Surrogate-model predictions

Crystal, Functional, Remark, Work of separation [J m⁻²]
RuAl(110) on Ru-ended RuSi(111) (caesium chloride structure), surrogate r2SCAN+rVV10, "this method has passed no lab check, and failed one on pairs that react", 3.77
P63/mmc Hf(0001) on Pm-3m SrTiO3(110), surrogate r2SCAN+rVV10, this method failed a lab check: work of separation, 2.88
Ce (111) deposited on Ca-terminated CaSnO₃ (010) (orthorhombic perovskite structure), surrogate r2SCAN+rVV10, this method failed a lab check: a work of adhesion's change between two substrates, 1.6
Pbcn Mo2C(010) on Fd-3m LuIr2(111), surrogate r2SCAN+rVV10, -, 4.6
Ni₃Si (111) [Pm3̄m]/PbS (111) [Fm3̄m], surrogate r2SCAN+rVV10, this method failed a lab check: work of separation, 0.94
AuSn (0001) [P6₃/mmc]/ZnTiO₃ (0001) [R3̄], surrogate r2SCAN+rVV10, this method failed a lab check: work of separation, 0.71
W (110) [Pm3̄n]/CuAu₃ (110) [Pm3̄m], surrogate r2SCAN+rVV10, -, 4.11
Bi(0001) on YVO4(110) (zircon structure), surrogate r2SCAN+rVV10, this method failed a lab check: a work of adhesion's change between two substrates, 0.29
TiTc (110) [Pm3̄m]/ThRh₃ (110) [Pm3̄m], surrogate r2SCAN+rVV10, -, 4.59
TaNi₃ (010) [Pmmn]/LaP (100) [Fm3̄m], surrogate r2SCAN+rVV10, this method failed a lab check: work of separation, 3.4
P63/m Ti3Se4(10-10) on Pm-3m SrHg(110), surrogate r2SCAN+rVV10, -, 1.24
CoPt (100) [P4/mmm]/NbAu₂ (101̄1) [P6/mmm], surrogate r2SCAN+rVV10, -, 4.17
TiAl (101) [P4/mmm]/Be (101̄0) [P6₃/mmc], surrogate r2SCAN+rVV10, -, 3.39
VRh₃ (100) [Pm3̄m]/InBi (001) [P4/nmm], surrogate r2SCAN+rVV10, -, 2.74
BaPd (010) [Cmcm]/Ta₂N (112̄1̄) [P3̄1m], surrogate r2SCAN+rVV10, -, 1.41
V (110) deposited on InTaO₄ (010) (wolframite structure), surrogate r2SCAN+rVV10, this method failed a lab check: a work of adhesion's change between two substrates, 3.17
CaMg₂N₂ (0001) [P3̄m1]/HgF₂ (111) [Fm3̄m], surrogate r2SCAN+rVV10, -, 2.26
Im-3m Nb(100) on P4/mmm TiAl(110), surrogate r2SCAN+rVV10, -, 3.63
CrB₄ (101) [Pnnm]/SrPd₂ (100) [Fd3̄m], surrogate r2SCAN+rVV10, -, 2.93
AuSn₄ (001) [Ccce]/NbN (101̄0) [P6̄m2], surrogate r2SCAN+rVV10, -, 0.9
Li₂Te (111) [Fm3̄m]/RbDyS₂ (101̄4) [R3̄m], surrogate r2SCAN+rVV10, -, 0.62
CrB₄ (101) [Pnnm]/Ba₃GeO (010) [Pnma], surrogate r2SCAN+rVV10, this method failed a lab check: work of separation, 1.13
MoB₂ (101̄4) [R3̄m]/HoMg (100) [Pm3̄m], surrogate r2SCAN+rVV10, -, 3.25
V₃B₂ (100) [P4/mbm]/SnF₄ (001) [I4/mmm], surrogate r2SCAN+rVV10, this method failed a lab check: work of separation, 3.07
BaS (100) [Fm3̄m]/SrTe (100) [Fm3̄m], surrogate r2SCAN+rVV10, -, 0.89
La (001) deposited on N-terminated Ta₂N (112̄1) (ε-Fe2N structure), surrogate r2SCAN+rVV10, "this method has passed no lab check, and failed one on pairs that react", 2.5
C2/m TiO(20-1) on Pm-3m AuZn(100), surrogate r2SCAN+rVV10, -, 2.42
PtAl (110) [P2₁3]/HfO₂ (110) [Fm3̄m], surrogate r2SCAN+rVV10, this method failed a lab check: work of separation, 2.46
Im-3m Ta(110) on C2/c SrGa4O7(001), surrogate r2SCAN+rVV10, this method failed a lab check: work of separation, 2.86
TiAl₃ (001) [I4/mmm]/Ta₂Se (001) [P4/nmm], surrogate r2SCAN+rVV10, -, 1.16
Sr₂NI (0001) [R3̄m]/SrMg₂N₂ (0001) [P3̄m1], surrogate r2SCAN+rVV10, -, 0.22
CoGe₂ (111) [Cmce]/CuAl (001) [C2/m], surrogate r2SCAN+rVV10, -, 2.79